Surrogate-model predictions for known or invented materials

We ran ML-r2SCAN shifted to the HSE06 gap on RbTlHg2F8 [P2/m] and found that its direct optical absorption onset E_onset at 1 μm⁻¹ is 4.13 eV. We ran ML-r2SCAN shifted to the HSE06 gap+SOC on CsK2RbI4 [P1, no. 1] and found that its refractive index at 589 nm is 1.75. We ran ML-r²SCAN on Ti2CoAg2Pd2 [R3m, no. 160] and found that its lowest plasma frequency ω_p is 2.37 eV. When Ba3ScP3 [Pnma, no. 62] is calculated with ML-r2SCAN+rVV10, the Debye temperature from the mean phonon frequency is 293 K. We ran ML-r²SCAN on Ca3Mg2Ti2N6 [C2/c, no. 15] (300 K) and found that its percentage contribution of tunneling to thermal conductivity is 10.2. When Sr2Mg4InSn3 [P-4m2] is calculated with ML-r²SCAN, the ρ_0λ product is 31.4 ×10⁻¹⁶ Ω m². When Lu4Pd5Ga [P4/mmm, no. 123] is calculated with ML-r²SCAN, the intensity reflection coefficient at 450 nm is 33.4 %. We ran ML-r²SCAN on Y2ZrRu [Imm2, no. 44] and found that its ρλ along the worst axis is 20.9 ×10⁻¹⁶ Ω m². When Rb4MgF6 [R-3c, no. 167] is calculated with ML-HSE, the estimated minimum vertical gap between the valence and conduction bands is 7.95 eV. When Cr4AuSe3 [I4/mmm] is calculated with ML-r²SCAN, the intensity reflection coefficient at 450 nm is 33.8 %. When Au4In2Si [P21/m, no. 11] is calculated with ML-r²SCAN, the bare intraband plasma frequency ħω_p is 5.29 eV. We ran ML-r²SCAN on ScAg3Au2 [C2/m] and found that its lowest plasmon energy ħω_pl is 9.3 eV. When ThMg5Sc5Ni2 [Pm-3, no. 200] is calculated with ML-r²SCAN, the elastic stiffness constant C12 is 40 GPa. When Ti4As3Te5 [P3, no. 143] is calculated with ML-r²SCAN, the resistivity × MFP along the best axis is 30.2 ×10⁻¹⁶ Ω m². When IBiO5 [C2/c] is calculated with ML-r2SCAN+rVV10, the cohesive energy is 3.21 eV/atom. We ran ML-r²SCAN on Ni4Sc11 [P-1, no. 2] and found that its intensity reflection coefficient at 450 nm is 48.0 %.